These calculated values have been blurred a little, so none is exact

crystal	space group	system	theory	remark	result
zincblende ZnTe	-	migration of the gold interstitial, charge state +1	approximate r2SCAN	The lowest form's or the saddle's largest moves, in the smaller cell and then in HSE06, add up to over 0.8 Å, so HSE06's value is less sure	energy barrier for three-dimensional migration 0.08 eV
zincblende AlAs	-	aluminum-vacancy-assisted migration of aluminum-site hafnium, charge state -2	approximate r2SCAN	-	energy barrier for three-dimensional migration 1.78 eV
Rh	Fm-3m	Ni migration by the vacancy mechanism, fcc, on Rh's site, paired with a vacancy of Rh	approximate r2SCAN	-	energy barrier for three-dimensional migration 1.71 eV
tetragonal ZrO2	-	migration of the aluminum interstitial, charge state +3	approximate r2SCAN	1 of the search's elastic bands or relaxations gave no result, which could hide a lower path; The r2SCAN search in 96 sites also met a path whose top is at only about 2.1 eV	migration energy for two-dimensional diffusion in the (0 0 1) plane 3.43 eV
fcc Au	-	gold-vacancy-assisted migration of gold-site cobalt	approximate r2SCAN	-	energy barrier for three-dimensional migration 0.52 eV
tetragonal TiSrO3	-	migration of the molybdenum interstitial, charge state +6	approximate r2SCAN	In r2SCAN a form with the displaced host atom further from the guest, or the host further rearranged, lies up to 0.1 eV below the lowest compact form	energy barrier for three-dimensional migration 3.53 eV
diamond-cubic Si	-	migration of the arsenic interstitial, charge state -1	approximate r2SCAN	-	energy barrier for three-dimensional migration 1.01 eV
zircon-type ZrSiO4	-	migration of the germanium interstitial, charge state 0	approximate HSE06	-	barrier to migration in the [0 0 1] direction 0.82 eV
hexagonal La2O3	-	migration of the molybdenum interstitial, charge state +6	approximate r2SCAN	-	migration energy for two-dimensional diffusion in the (0 0 1) plane 1.74 eV
polar orthorhombic HfO2	-	migration of the zirconium interstitial, charge state +4	approximate r2SCAN	r2SCAN's barrier changed by +0.48 eV from the smaller supercell to the larger, so it may not be converged in the cell's size	barrier to migration in the [0 0 1] direction 2.92 eV
hexagonal BN	-	nitrogen-vacancy-assisted migration of nitrogen-site oxygen, charge state +2	approximate HSE06	The guest and the vacancy have formal charges of one sign, so they may repel, and be kept together only by the definition; At the highest saddle the closed shell isn't the lowest electronic state	migration energy for two-dimensional diffusion in the (0 0 1) plane 6.27 eV
wurtzite BeO	-	migration of the calcium interstitial, charge state +2	approximate r2SCAN	r2SCAN's barrier changed by +0.30 eV from the smaller supercell to the larger, so it may not be converged in the cell's size	migration energy for two-dimensional diffusion in the (0 0 1) plane 1.51 eV
β-Ga2O3	-	migration of the silver interstitial, charge state +1	approximate HSE06	-	barrier to migration in the [0 1 0] direction 0.35 eV
zincblende GaSb	-	migration of the tin interstitial, charge state +2	approximate r2SCAN	-	energy barrier for three-dimensional migration 1.12 eV
CaF2	Fm-3m	H migration by the interstitial mechanism, fluorite-type, charge +1	approximate HSE06	-	energy barrier for three-dimensional migration 0.23 eV
α-quartz GeO2	-	migration of the chlorine interstitial, charge state +1	approximate r2SCAN	-	barrier to migration in the [0 0 1] direction 1.01 eV
SnO2	P42/mnm	S migration by the vacancy mechanism, rutile, on O's site, paired with a vacancy of O, charge +2	approximate HSE06	-	barrier to migration in the [0 0 1] direction 2.01 eV
ordered ferroelectric ZrHfO4	-	migration of the cobalt interstitial, charge state +3	approximate r2SCAN	At the highest saddle the closed shell isn't the lowest electronic state; If the spin changes on the way, to 2 unpaired electrons, the barrier in r2SCAN in the smaller cell could be as low as 3.18 eV; If the spin changes on the way, to 4 unpaired electrons, the barrier in r2SCAN could be as low as 2.86 eV; If the spin changes on the way, to 4 unpaired electrons, the barrier in HSE06 could be as low as 2.88 eV	barrier to migration in the [1 0 0] direction 3.8 eV
cuprite Cu2O	-	migration of the boron interstitial, charge state +1	approximate r2SCAN	The r2SCAN search in the smaller supercell gave a path whose top lies 0.4 eV above this path's highest saddle in that same cell; At the lowest form or the saddle a carrier is only weakly bound, and spreads over much of the supercell; The lowest form's or the saddle's largest moves, in the smaller cell and then in HSE06, add up to over 0.8 Å, so HSE06's value is less sure	energy barrier for three-dimensional migration 1.5 eV
AlN	P63mc	Ta migration by the interstitial mechanism, wurtzite, charge +2, unpaired electrons: 1	approximate r2SCAN	-	migration energy for two-dimensional diffusion in the (0 0 1) plane 1.06 eV
Y2O3	Ia-3	Ge migration by the interstitial mechanism, bixbyite, charge 0	approximate r2SCAN	-	energy barrier for three-dimensional migration 0.78 eV
MgO	Fm-3m	P migration by the interstitial mechanism, rock-salt, charge +3	approximate HSE06	-	energy barrier for three-dimensional migration 1.77 eV
θ-Al2O3	-	migration of the antimony interstitial, charge state -1	approximate HSE06	-	barrier to migration in the [0 1 0] direction 0.6 eV
rutile TiO2	-	migration of the manganese interstitial, charge state +3, unpaired electrons: 4	approximate HSE06	-	barrier to migration in the [0 0 1] direction 0.53 eV